Surrogate-model predictions

Compound & Functional & Remark & Work of separation [J/m²] \\
\hline
Pt(111) [Fm-3m] on a Ba3P4(010) [Fdd2] substrate & ML-estimated r2SCAN+rVV10 & this method failed a lab check: work of separation & 2.03 \\